Output of a DFT surrogate for materials that may not exist

At the ML-r²SCAN+rVV10 with HSE06 band edges level, Fm-3m TiN(100) on Pm-3m SrTiO3(110) (remark: this method failed a lab check) shows an n-type Schottky barrier height of 0.08 eV.
At the ML-r²SCAN+rVV10 with HSE06 band edges level, the Ru (0001)/PbF₂ (111) interface (remark: this method failed a lab check) shows an n-type Schottky barrier height of 2.22 eV.
According to ML-r²SCAN+rVV10 with HSE06 band edges, the Cu (111)/ScF₃ (110) interface (remark: this method failed a lab check) has an n-type Schottky barrier height of 2.16 eV.
At the ML-r²SCAN+rVV10 with HSE06 band edges level, P63/mmc V2AlC(0001) on R-3m B(11-20), fit 3 (remark: this method failed a lab check) shows an n-type Schottky barrier height of 1.64 eV.